# Properties predicted by machine learning for known or invented materials

compound  theory  remark  ρ [g/cm^3]
a-Ta$_{0.69}$Hf$_{0.12}$Al$_{0.1}$Si$_{0.09}$O$_{2.295}$  ML-r2SCAN+rVV10  a learned potential made the glass  6.9